Task: estimate the ML-r²SCAN result for YPd2Au6 (C2/m, #12).
Answer: T_vis of a 10 nm film 29.4 %